AlF$_{6}$Ga [R$\bar{3}$, #148], Se$_\text{F}$ by ML-r²SCAN with HSE06 band edges (remark: further charges may be stable) -> (+/0) level relative to the valence band maximum 3.9 eV
beta-zinc oxalate, V$_\text{C}$ by ML-r²SCAN with HSE06 band edges (remark: further charges may be stable) -> (+/0) level relative to the valence band maximum 1.2 eV
magnesium indium oxide [Cmcm, #63], Mg$_\text{In}$ by ML-DD-RSH-CAM (remark: further charges may be stable) -> (+/0) level relative to the valence band maximum 1.0 eV
indium tantalate [P2/c, #13], W$_\text{Ta}$ by ML-HSE06 (remark: further charges may be stable) -> (+/0) level relative to the valence band maximum 3.9 eV
LiO$_{9}$P$_{3}$Zn [P$\bar{1}$, #2], V$_\text{P}$ by ML-HSE06 (remark: further charges may be stable) -> (+/0) level relative to the valence band maximum 2.1 eV
AgAl$_{3}$O$_{7}$Ti [Pc, #7], Sb$_\text{Al}$ by ML-HSE06 (remark: further charges may be stable) -> (+/0) level relative to the valence band maximum 2.4 eV
Cs3SnAsF10 [Pmn21], F vacancy by ML-HSE06 (remark: further charges may be stable) -> (+/0) level relative to the valence band maximum 3.6 eV
Ca$_{3}$S$_{2}$Se [P$\bar{3}$m1, #164], N$_\text{Se}$ by ML-HSE06 (remark: further charges may be stable) -> (+/0) level relative to the valence band maximum 0.5 eV